Machine-learning estimates, not calculations

## Pm-3n W(111) on F-43m BeS(111)B
surrogate r2SCAN+rVV10 results
remark: this method failed a lab check: work of separation
ideal work of separation: 2.87 J m-2

## body-centered cubic Mo(110) grown on cubic CdTe(100)
surrogate r2SCAN+rVV10 results
remark: this method failed a lab check: work of separation
ideal work of separation: 1.92 J m-2

## hexagonal VB$_{2}$(10$\bar{1}$2) grown on face-centered cubic Au(111)
surrogate r2SCAN+rVV10 results
ideal work of separation: 2.9 J m-2

## monoclinic TaSe$_{3}$(10$\bar{1}$) grown on face-centered cubic Pd(111)
surrogate r2SCAN+rVV10 results
ideal work of separation: 1.2 J m-2

## Pb(001) bonded to NbC(001) (rock salt structure)
surrogate r2SCAN+rVV10 results
remark: this method has passed no lab check, and failed one on pairs that react
ideal work of separation: 0.91 J m-2

## wurtzite-stannite Cu$_{2}$MgSiS$_{4}$(110) grown on cubic BaS(100)
surrogate r2SCAN+rVV10 results
ideal work of separation: 0.5 J m-2

## monoclinic Nb$_{6}$C$_{5}$(11$\bar{1}$) grown on B1 TbTe(100)
surrogate r2SCAN+rVV10 results
ideal work of separation: 1.71 J m-2

## wurtzite-stannite Cu$_{2}$MgSiS$_{4}$(010) grown on trigonal SrMg$_{2}$N$_{2}$(0001)
surrogate r2SCAN+rVV10 results
ideal work of separation: 1.01 J m-2

## P6/mmm LaCu2(10-10) on P4/mmm TiAl(101)
surrogate r2SCAN+rVV10 results
ideal work of separation: 2.85 J m-2

## H-phase Ti$_{2}$AlN(0001) grown on rhombohedral Ni$_{3}$C(11$\bar{2}$3)
surrogate r2SCAN+rVV10 results
ideal work of separation: 6.11 J m-2

## Ni(111) bonded to Ta$_{2}$C(01$\bar{1}$1) (anti-CdI2 structure)
surrogate r2SCAN+rVV10 results
remark: this method has passed no lab check, and failed one on pairs that react
ideal work of separation: 4.27 J m-2

## cubic LuMg(111) grown on hexagonal WS$_{2}$(0001)
surrogate r2SCAN+rVV10 results
remark: this method failed a lab check: work of separation
ideal work of separation: 1.44 J m-2